Output of a DFT surrogate for materials that may not exist (not first-principles results)

CaMnGe [P4/nmm], Ca–Mn antisite pair, charge: 0; ML-r2SCAN; energy to exchange two nearby atoms 2.34 eV
GeTaS2 [P63/mmc], Ge and Ta on each other's sites, charge: 0; ML-r2SCAN; energy to exchange two nearby atoms 4.81 eV
Hf₇ZrNb₂₄C₃₂ [P1], Nb–Hf antisite pair, charge: 0; ML-r2SCAN; energy to exchange two nearby atoms -0.14 eV
W₃Al₂ [R-3m], W–Al antisite pair, charge: 0; ML-r2SCAN; energy to exchange two nearby atoms 1.64 eV
Sc₂Ni₇ [P6₃/mmc], Ni–Sc antisite pair, charge: 0; ML-r2SCAN; energy to exchange two nearby atoms 2.17 eV
RbNaGa₆TcF₂₂ [P-31c], Na–Tc antisite pair, charge: 0; ML-r2SCAN; energy to exchange two nearby atoms 1.89 eV
CoBe₃ [Fm-3m], Co–Be antisite pair, charge: 0; ML-r2SCAN; energy to exchange two nearby atoms 0.31 eV
Mg₄GeTe₅ [P-1], Mg–Te antisite pair, charge: 0; ML-r2SCAN+rVV10; energy to exchange two nearby atoms 4.93 eV
La₃Al₂Ge₂ [Immm], Al–Ge antisite pair, charge: 0; ML-r2SCAN; energy to exchange two nearby atoms 0.38 eV
Zn₂AsN₃ [Cmc2₁], N–As antisite pair, charge: 0; ML-r2SCAN; energy to exchange two nearby atoms 6.35 eV
Pt3CTe [P-3], C and Te on each other's sites, charge: 0; ML-r2SCAN; energy to exchange two nearby atoms 4.50 eV
Bi₂WO₇ [Cc], Bi–W antisite pair, charge: 0; ML-r2SCAN; energy to exchange two nearby atoms 0.89 eV
MgSc5Ti9O11 [Cmcm], Mg and Sc on each other's sites, charge: 0; ML-r2SCAN; energy to exchange two nearby atoms 0.24 eV
RbNaS [Pnma], Na–Rb antisite pair, charge: 0; ML-r2SCAN+rVV10; energy to exchange two nearby atoms 0.86 eV
GaVO₄ [Cmcm], Ga–V antisite pair, charge: 0; ML-r2SCAN+U; energy to exchange two nearby atoms 2.75 eV
Fe₂CoGe [F-43m], Co–Fe antisite pair, charge: 0; ML-r2SCAN; energy to exchange two nearby atoms -0.13 eV